Estimated by a model fitted to DFT

With estimated r²SCAN, we obtain for Co_i migration in AlLaO3 [R-3c] (rhombohedral, neutral charge state) a migration barrier of 1.39 eV.